Properties predicted by machine learning.

Tl2Cu2S3 [Pnma], (112) surface, from the bulk band edges by ML-HSE06 -> ionization potential (IP) 5.08 eV
ZrW2(100) [Fd-3m]/Zn2SnO4(100) [Imma] [spinel (110)] by ML-r2SCAN+rVV10 with HSE06 band edges (remark: this method failed a lab check) -> E_c − E_F at the interface -0.13 eV
Mg15Si2GeSb6 [P21/m], Mg migration by the vacancy mechanism, charge: 2, path: the easiest by ML-r2SCAN on a learned potential's paths -> migration energy ΔE_m 0.57 eV
SmMgRh [P-62m], (10-10)-oriented surface by ML-r2SCAN -> surface energy σ 1.18 J/m²
InAl3S4 [Fdd2] by ML-HSE06 -> formation energy per atom -0.92 eV per atom
Al(111) on LiGaO2(100) by ML-r2SCAN+rVV10 with HSE06 band edges -> E_c − E_F at the interface 1.03 eV
Pd(111) on BeAl2O4(100) by ML-r2SCAN+rVV10 with HSE06 band edges -> E_c − E_F at the interface 5.82 eV
Sr4Hf7RuPb4O24 [P2_1/m] by ML-HSE06 -> clamped-ion dielectric permittivity ε(∞) 4.73
Zr6GeC4 [Cmcm], (001)-oriented surface by ML-BEEF-vdW, on RPBE's structures -> BEEF-vdW hydrogen adsorption energy E_ads -1.28 eV
CoNi2 [P6_3/mmc], (10-12)-oriented surface by ML-PBEsol -> surface energy σ 2.59 J/m²
Ca3PuBr8 [R-3m] by ML-r2SCAN+rVV10 -> effective mass of electrons 1.17 m_0
CaAgMgAs2 [P3m1] by ML-r2SCAN -> shear elastic modulus 21.5 GPa
Al2Te2Se [Cc], calcium dopant on an aluminum site by an ML model of the study of a defect (r2SCAN+rVV10, against HSE06's band edges, with one trapped carrier's self-interaction removed) (remark: further charges may be stable) -> defect formation enthalpy at mid-gap E_F under the growth conditions most favourable to the defect 1.18 eV
CuSc6Te3S2 [C2/m] by ML-r2SCAN -> shear elastic modulus 46.6 GPa
Y3Ir5 [Fdd2], (001) surface by ML-r2SCAN -> surface energy σ 1.91 J/m²
CaLa2Cu2Be4 [Cmmm] by ML-r2SCAN -> formation energy per atom -0.01 eV per atom
bilayer Nb3WTe8 by ML-r2SCAN+rVV10 (remark: this method failed a lab check) -> interlayer separation energy 0.375 J/m²
Y2GaTe [Cmcm] by ML-r2SCAN, quasi-harmonic to first order -> mean linear thermal expansion coefficient at room temperature from r2SCAN 12.1 ppm/°C
MnRu4SiB2 [I4/mcm], (103) surface by ML-r2SCAN -> E_ads of COOH (r2SCAN) -1.72 eV
Ca3In2Pb3O12 [P21/c] by ML-r2SCAN -> effective mass of electrons 0.30 m_0
CdGa2S4 [Fd-3m] by ML-r2SCAN (remark: without LO-TO splitting) -> maximum zone-center phonon frequency (no LO-TO splitting) 373 cm⁻¹
Fm-3m Ag(110) on P21/c La2SiO5(010) by ML-r2SCAN+rVV10 with HSE06 band edges (remark: this method failed a lab check) -> E_c − E_F at the interface 2.59 eV
YBi7S8O4 [Cmcm] by ML-r2SCAN -> clamped-ion dielectric permittivity ε(∞) 11.3
amorphous Ga33S43Sb24 by ML-r2SCAN+rVV10 (remark: a learned potential made the glass) -> mass density ρ_m 4.38 g cm⁻³